Estimates, from a fitted model

Columns: ML-estimated refractive index; ML-estimated volume per atom [Å³]; ML-estimated heat of formation [eV/at.]; ML-estimated highest phonon frequency [cm⁻¹]
Rb3MgSi2ClO6, 1.57, 17.51, -2.79, 1100
MgGeAs2, 3.24, 24.3, -0.34, 310
MgSnP2, 2.92, 24.7, -0.42, 370
Rb2Pt2S3O12 (P213), 1.73, 14.93, -1.48, 1200
Gd2Ge3O3N4, 2.14, 13.71, -1.61, 890
Sr2SO5, 1.64, 14.44, -2.70, 1200
orthorhombic dicesium zinc tetraiodide (Pnma), 1.81, 47.0, -1.40, 170
LiBrO3, 1.71, 13.27, -0.74, 820